Surrogate-model predictions

| compound | space group | case | functional | remark | result |
|---|---|---|---|---|---|
| zinc-blende InP | - | complex of an extra Cl atom between lattice sites and a single H interstitial at nearest-neighbour separation | estimated HSE06 | - | binding energy of the pair in charge state +2 0.05 eV |
| CoSi2 | Fm-3m | Be migration by the vacancy mechanism, fluorite-type, on Co's site, paired with a vacancy of Co | surrogate r2SCAN | - | activation energy for migration 2.55 eV |
| C | Fd-3m | nitrogen in place of one carbon atom paired with a Si_C substitution | estimated HSE06 | - | energy gain upon N_C(+1) + Si_C(0) → N_C–Si_C(+1) 1.14 eV |
| beta-Si3N4 | - | lithium atom occupying a silicon site next to a silicon interstitial | estimated HSE06 | - | binding energy of the -3 complex 1.4 eV |
| MgO | Fm-3m | B migration by the vacancy mechanism, rock-salt, on Mg's site, paired with a vacancy of Mg, charge -1 | ML-estimated r2SCAN | - | energy barrier for diffusion (excluding formation) 2.15 eV |
| GaSb | F-43m | P substituting Ga and migrating via a Ga vacancy, q = +1, zinc-blende | ML-predicted r2SCAN | - | kinetic barrier to long-range diffusion 1.98 eV |
| CuAu-I ordered InGaAs2 | P-4m2 | N on As's site next to Si on In's site, an ordered alloy | estimated HSE06 | - | binding energy (Fermi level at the valence band's top) -0.18 eV |
| Sc2O3 | Ia-3 | +3 state of Sb interstitial, bixbyite | ML-predicted r2SCAN | - | long-range migration barrier 1.83 eV |
| β-Ga2O3 | - | Cl_i interstitial paired with a manganese interstitial | ML-predicted HSE06 | shallow levels aren't counted | +3/+2 level, VBM-referenced 1.87 eV |
| anatase TiO2 | - | substitutional Mo on the Ti sublattice paired with an Y_Ti substitution | ML-estimated HSE06 | - | energy released by the reaction Mo_Ti(+2) + Y_Ti(0) → Mo_Ti–Y_Ti(+2) 0.03 eV |
| diamond cubic Si | Fd-3m | C_i-Cl_i complex | ML-estimated HSE06 | - | binding energy (positive if they attract) (Fermi level at mid-gap) 1.71 eV |
| NiSi | Pnma | vacancy-mediated yttrium diffusion, orthorhombic, on Ni's site, paired with a vacancy of Ni | ML-predicted r2SCAN | - | energy barrier for diffusion (excluding formation) 2.63 eV |